Task: estimate the ML-r2SCAN+rVV10 result for Co (10-10)/single-layer arsenene.
Answer: unrelaxed W_sep 2.03 J m⁻²

Q: What does ML-r2SCAN+rVV10 give for ZrC (100)/single-layer WSSe (S side down)?
A: The unrelaxed W_sep is 0.54 J m⁻².

Q: What does ML-r2SCAN+rVV10 give for Sn (100)/single-layer GaTe?
A: The unrelaxed W_sep is 0.32 J m⁻².

Q: What does ML-r2SCAN+rVV10 give for Ti3C2Cl2/single-layer BiOI?
A: The unrelaxed W_sep is 0.22 J m⁻².

Task: estimate the ML-r2SCAN+rVV10 result for CoSi2 (110)/single-layer SnS2.
Answer: unrelaxed W_sep 4.08 J m⁻²

Task: estimate the ML-r2SCAN+rVV10 result for monolayer WSSe (S side down) on Mg(10-10).
Answer: unrelaxed W_sep 0.56 J m⁻²

Q: What does ML-r2SCAN+rVV10 give for Re (10-10)/single-layer ZrS2?
A: The unrelaxed W_sep is 2.69 J m⁻².

Q: What does ML-r2SCAN+rVV10 give for VS2/single-layer SnS2?
A: The unrelaxed W_sep is 0.24 J m⁻².

Q: What does ML-r2SCAN+rVV10 give for monolayer BiOBr on VS2?
A: The unrelaxed W_sep is 0.25 J m⁻².

Q: What does ML-r2SCAN+rVV10 give for As (01-12)/single-layer InSe?
A: The unrelaxed W_sep is 0.28 J m⁻².

Q: What does ML-r2SCAN+rVV10 give for Ir (111)/single-layer BiOCl?
A: The unrelaxed W_sep is 0.43 J m⁻².

Task: estimate the ML-r2SCAN+rVV10 result for IrO2 (110)/single-layer PdS2.
Answer: unrelaxed W_sep 0.80 J m⁻²

Task: estimate the ML-r2SCAN+rVV10 result for monolayer MoSe2 on RuO2(110).
Answer: unrelaxed W_sep 0.42 J m⁻²

Task: estimate the ML-r2SCAN+rVV10 result for NbS2/single-layer PdSe2.
Answer: unrelaxed W_sep 0.33 J m⁻²

Task: estimate the ML-r2SCAN+rVV10 result for monolayer h-BN on NiAl(110).
Answer: unrelaxed W_sep 0.30 J m⁻²

Task: estimate the ML-r2SCAN+rVV10 result for Zn (0001)/single-layer HfSe2.
Answer: unrelaxed W_sep 0.49 J m⁻²

Q: What does ML-r2SCAN+rVV10 give for graphite/single-layer WS2?
A: The unrelaxed W_sep is 0.34 J m⁻².

Q: What does ML-r2SCAN+rVV10 give for Ir (110)/single-layer ZrS2?
A: The unrelaxed W_sep is 2.36 J m⁻².

Q: What does ML-r2SCAN+rVV10 give for TiSe2/single-layer h-BN?
A: The unrelaxed W_sep is 0.26 J m⁻².

Task: estimate the ML-r2SCAN+rVV10 result for Tl (10-10)/single-layer Bi2Te3.
Answer: unrelaxed W_sep 0.45 J m⁻²

Q: What does ML-r2SCAN+rVV10 give for graphite/single-layer MoSSe (S side down)?
A: The unrelaxed W_sep is 0.33 J m⁻².

Task: estimate the ML-r2SCAN+rVV10 result for monolayer α-In2Se3 (tetrahedral In down) on MoSi2(110).
Answer: unrelaxed W_sep 1.41 J m⁻²

Q: What does ML-r2SCAN+rVV10 give for Pd (100)/single-layer Bi2Se3?
A: The unrelaxed W_sep is 2.35 J m⁻².

Q: What does ML-r2SCAN+rVV10 give for Ru (11-20)/single-layer GaTe?
A: The unrelaxed W_sep is 2.28 J m⁻².